HfNbPt4 (C2/m) was studied in ML-r2SCAN, where its reflectivity (650 nm) equals 44.4 %.
Ni4GeTe2 (R-3m) was studied in ML-r2SCAN, where its reflectivity (650 nm) equals 56.6 %.
Mg3RhCo (Cmcm) was studied in ML-r2SCAN, where its reflectivity (650 nm) equals 61.0 %.
Ca$_{2}$Cu$_{4}$ZnGa$_{3}$ (P$\bar{4}$m2) was studied in ML-r2SCAN, where its reflectivity (650 nm) equals 75.7 %.
Y$_{5}$ZrRu$_{6}$ (Immm) was studied in ML-r2SCAN, where its reflectivity (650 nm) equals 47.4 %.
Within ML-r2SCAN, Ta$_{5}$NiRu$_{6}$ (Immm) is found to have a reflectivity (650 nm) of 55.7 %.
Within ML-r2SCAN, Pd$_{3}$Ag (Imma) is found to have a reflectivity (650 nm) of 66.5 %.
Within ML-r2SCAN, HfZrAl$_{4}$Si$_{2}$ (P4/mmm) is found to have a reflectivity (650 nm) of 56.3 %.
Within ML-r2SCAN, IrVNi (P4/mmm) is found to have a reflectivity (650 nm) of 63.9 %.
Ba$_{2}$RhAl (R3m) was studied in ML-r²SCAN+rVV10, where its reflectivity (650 nm) equals 48.9 %.
TaPd$_{2}$Ga$_{2}$ (C2/m) was studied in ML-r2SCAN, where its reflectivity (650 nm) equals 54.8 %.
CaNi2Al (Pmmn) was studied in ML-r2SCAN, where its reflectivity (650 nm) equals 59.3 %.
V$_{3}$CAu (Cmcm) was studied in ML-r2SCAN, where its reflectivity (650 nm) equals 58.6 %.
YCu$_{9}$In$_{2}$ (Pmmm) was studied in ML-r2SCAN, where its reflectivity (650 nm) equals 72.9 %.
Y$_{6}$Th$_{2}$Ru (Immm) was studied in ML-r2SCAN, where its reflectivity (650 nm) equals 57.8 %.
Within ML-r2SCAN, Y$_{3}$GaRh$_{4}$ (P4/mmm) is found to have a reflectivity (650 nm) of 53.8 %.